Estimates from a network trained on simulations for real and hypothetical materials

When Mo5Si3 on CdS(0001) is calculated with ML-r2SCAN, the specific interfacial energy is 1.26 J/m².

When the RuSb/Si(110) metal-semiconductor junction is calculated with ML-r2SCAN, the specific interfacial energy is -0.20 J/m².

When HfGe2 on InAlAs2(110) is calculated with ML-r2SCAN, the specific interfacial energy is 0.62 J/m².

We ran ML-r2SCAN on the ErAs/AlGaN$_2$(000$\bar{1}$) metal-semiconductor junction and found that its specific interfacial energy is 1.62 J/m².